According to ML-r2SCAN+rVV10 with HSE06 band edges, Cu(001) on LaOCl(001) (matlockite structure) has a φ_Bn of 1.57 eV.